# Output of a DFT surrogate for materials that may not exist (not first-principles results)

crystal, space group, system, functional, remark, result
LaCa2Si6, No. 191, (21-30) surface plane, ML-DFT (r2SCAN), -, surface energy 0.61 J/m²
BaBi2O4, C2/m, Co on Ba's site, ML-hybrid DFT (HSE06), further charges may be stable, transition level above valence band (+1/0) 1.27 eV
AuLaSi, No. 62, (101) surface plane, ML-DFT (r2SCAN), -, work function 2.51 eV
orthorhombic Ag3Sn(001) on top of cubic GaN(110), -, -, ML-r2SCAN+rVV10, this method failed a lab check, work of separation 1.25 J/m²
tetragonal Ca4As2O(001) on top of monoclinic In2Ge2O7(010), -, -, ML-r2SCAN+rVV10, this method failed a lab check, work of separation 1.83 J/m²
amorphous In0.57Ga0.23Al0.2O1.5, -, -, ML-r2SCAN+rVV10, a learned potential made the glass, Young's modulus 114 GPa
amorphous Si0.61B0.2Y0.19O1.805, -, -, ML-DFT (r2SCAN), a learned potential made the glass, static dielectric constant 6.02
Ti8Mg3SrF40, No. 8, -, ML-PBE0, -, energy of formation -3.64 eV per atom